README: all listed values are machine-learned estimates of what the stated method would give and should not be cited as calculations or measurements. Some random noise has been added.

The ML-predicted r2SCAN meta-GGA functional places the minimum segregation energy (interface minus semiconductor interior, at the most favourable site) for an interstitial Ta atom at an interface site in the MoNi3/Si(110) stack (remark: an idealized interface) at -3.2 eV.
Note that the ML-predicted HSE06 hybrid DFT binding energy (positive if they attract) (between neutral defects) for C on O's site next to C on O's site in anatase TiO2 (I41/amd) is about 3.3 eV.
This section concerns Sn(100) on β-silicon nitride-type Si3N4(0001) with O at 2.7 atoms per nm² where the two meet (remark: not checked against measurements), whose work of separation after relaxation in ML-predicted r2SCAN meta-GGA is 0.87 J m-2.
ML-predicted r2SCAN meta-GGA | interstitial Na sitting between the NiZn (relaxed from COD 1538139) film and the Si(001) surface (remark: an idealized interface) | dopant segregation energy (positive if the dopant prefers the semiconductor interior to every interface site) | -2.1 eV
Modelling the Pd(001)/YOF(0001) interface with 4.0 atoms/nm² of Al (remark: not checked against measurements) with ML-predicted r2SCAN meta-GGA, one finds that the interfacial work of separation is 0.6 J m-2.
For ZnO(10-10) coated with Os(0001), with B at an areal density of 4.0 nm^-2 at the boundary (remark: this method failed a lab check: a work of adhesion's change between two substrates), the relaxed work of separation at the ML-predicted r2SCAN+rVV10 level of theory is 2.7 J m-2.
For the binding energy (positive if they attract) (between neutral defects) of a defect pair of interstitial Ru and interstitial Li in anatase TiO2, ML-predicted HSE06 hybrid DFT yields about 0.7 eV.
We consider a Pt–Cr defect pair (Pt_Si–Crᵢ) in quartz (silica) (P3₂21, #154), for which the ML-predicted HSE06 hybrid DFT binding energy (positive if they attract) (between neutral defects) is 8.7 eV.
Within ML-predicted r2SCAN+rVV10, the relaxed work of separation (cost per unit area of detaching the film, with the impurity on the more favourable face) for a layer of NiAl(110) on a substrate of NiSi2(110) with C impurities at 7.8e14 cm⁻² sandwiched between them (remark: this method has passed no lab check, and failed one on pairs that react) comes to 2.5 J m-2.
Entry for Zr_i-Cu_i in cubic calcium fluoride: ML-predicted HSE06 hybrid DFT Eb for neutral pair from neutral constituents (> 0 is attractive) = -0.1 eV.
